Machine-learning estimates for real and hypothetical materials.

When YSe2As2 [P4/nmm] is calculated with ML-r2SCAN, the estimated band gap is 0.00 eV. We ran ML-r²SCAN+rVV10 on non-crystalline germanium-phosphorus-tellurium-selenium (22 at.% Ge, 10 at.% P, 59 at.% Te and 9 at.% Se) (remark: a learned potential made the glass) and found that its Young's modulus is 20.4 GPa. When a PtSi (011) (Pnma) contact to BaAgSb (10-10) (P63/mmc), coincidence cell 2 is calculated with ML-r²SCAN+rVV10 with HSE06 band edges (remark: this method failed a lab check), the electron barrier is 0.59 eV. When PtSb (10-10) (P63/mmc) covered by SmRh (100) (Pm-3m) is calculated with ML-r²SCAN+rVV10 (remark: this method failed a lab check), the work of separation is 2.91 J/m². When Zr3La6N10 [C2/m] is calculated with ML-HSE06, the estimated band gap is 1.02 eV. We ran ML-r²SCAN+rVV10 with HSE06 band edges on a film of As2Te3 (001) (C2/m) on Ba3V2O8 (0001) (R-3m) and found that its valence offset (film less substrate) is 1.72 eV. We ran ML-r2SCAN on the (130) Al3ZnGeN5 surface [P2221] and found that its surface energy is 2.34 J/m². We ran ML-r2SCAN on amorphous Zn56La17Ga18In9 oxide (remark: a learned potential made the glass) and found that its static dielectric constant is 15.4. When HfAgCsSe2S [P21/m] is calculated with ML-r2SCAN, the shear modulus is 18.4 GPa. We ran ML-r²SCAN+D3 on amorphous Ge20As17Se63 (remark: a learned potential made the glass) and found that its estimated gap without tail states is 1.77 eV. When Ba2AsF [Cm] is calculated with ML-r2SCAN, the electron effective mass is 0.53 electron masses. We ran ML-r²SCAN+rVV10 with HSE06 band edges on a vacancy on the Al sublattice (VAl) in AlInSe2 [Cm] (under the most favorable growth conditions for the defect) (remark: further charges may be stable) and found that its formation energy with Fermi level in mid gap is 1.29 eV. When CuOs on top of amorphous Al2O3, with 4.5 O/nm² at the interface is calculated with ML-r2SCAN (remark: a learned potential made the glass), the unrelaxed work of separation is 2.05 J/m². We ran ML-r²SCAN+rVV10 on Cd (0001)/matlockite-structured BiOCl (001) (remark: this method failed a lab check) and found that its work of separation is 0.32 J/m². We ran ML-r²SCAN+U on CoF3 (cobalt(III) fluoride) [C2/m] and found that its bulk modulus is 31.3 GPa. We ran ML-r2SCAN on Ba3BiO6 [P21/c] and found that its shear modulus is 25.4 GPa.